Estimates, from a fitted model

Table. ML-estimated highest phonon frequency [cm-1].
Bi4Re2O13 | 931
KGeAs | 265
ScAg2KCl6 | 323
TlCClO3 (Ibca) | 1634
Sb1.6Bi0.4O3 (Pccn) | 705
PrNaC2O6 | 1499
Ta2FeMgS7 | 421
NiMg2Cl2O2 | 664
CaIr0.08Pt0.92O3 (Cmcm) | 666
SrGd2ZnO5 | 656
WNiBa2S6 | 445
Ta2Se0.7S0.3 | 318
Ru2YbSi2 | 431
Ag2Lu3SbS8 | 347
Cr4SrO8 | 740
RhC6 | 1600
Ba5Se2Cl2O8 | 751
FeNi2H6 | 1484
europium hafnate (Eu2Hf2O7) (Fd-3m) | 733
Ru3O4 | 649
ZnY2P2 | 329
FeBa2TeO6 | 726
tin tetrachloride (SnCl4) | 402
ZnAsO4 | 958
BaC0.4N1.6 | 2136
W2Sr3O9 | 918
Sr3.9Tb0.1Bi3 | 143
europium(III) iodide (EuI3) | 144
Li0.1Na0.9F | 328
NaGdTc4H8O20 | 2011
Nd3S4O12F | 1070
Na3SbTe3 | 191